Estimates, from a fitted model

Columns: ML-estimated bandgap [eV]; ML-estimated bulk modulus K [GPa]
Bi₁.₆Sb₀.₄YO₄Cl: 2.23 76
Be(SbTe₂)₂: 0.57 27.7
P2₁/c Rb₃AlP₂: 1.59 20.4
C2/m Tl2CS3: 2.31 21.6
P-43m Ni₂As₂C₆O₉: 3.65 20.2
Nd₃W(BrO₂)₃: 3.34 90
Be₀.₂Zn₀.₈O: 3.88 153
CsHg0.75Cd0.25SbSe3: 1.70 17.9
RbAgZrSe₃: 1.16 34.2
TlGaSn₂S₆: 2.22 25.0
BaMn₂As₁.₈Sb₀.₂: 0.72 45.6
Fm-3m Sn0.412Ge0.618Te: 0.38 37.1
Cs₃La₃MnZn₄Te₁₁: 1.85 20.7
CsCuHgPO₅: 2.58 48.3
Tl₄CdP₄Se: 0.73 44.1
LuBr₂.₇I₀.₃: 4.79 18.1
Rb₄HfLa₂Pt₆S₁₃: 1.57 36.7
Na₅InMo₂SeO₉: 3.03 45.8
Li₂Zn₀.₄Mg₁.₆S₃: 4.21 51
CsRb₆In₅Cu₄Te₁₅: 1.20 18.1
FeGa₂.₈₇Al₀.₁₃: 0.41 99
Ni₃Nb₂O₈: 2.75 172
KCu₂GaO₄: 1.76 65
BeIn₄Ag₄Ge₂S₁₃: 2.37 44.3